Machine-learning estimates, not calculations

compound; functional; separation work [J/m^2]
Fm-3m ScS(100) on C2/m Hf2Te(001); ML-r²SCAN+rVV10; 1.08